Estimates, from a fitted model

For each compound: ML-estimated room-temperature thermal conductivity [W/(m K)]; ML-estimated formation enthalpy [eV/atom]; ML-estimated Young modulus [GPa]; ML-estimated bulk modulus B [gigapascals]
DyEr6ScS6O6: 2.0 -3.22 130 111
CaMg5As4: 3.9 -0.91 87 50
Hf2Te4Cl2O11: 1.6 -1.95 56 34.7
CoMn2Te4: 2.5 -0.37 61 40.6
CeAgTe2: 1.0 -1.15 54 47.1
Li3Y3Ga4S12: 1.8 -1.56 67 49.8
Pr0.2Zr1.8Sb: 5.8 -0.85 139 100
Cu0.88Ag0.08Sr0.02InTe2: 2.3 -0.34 48.8 40.4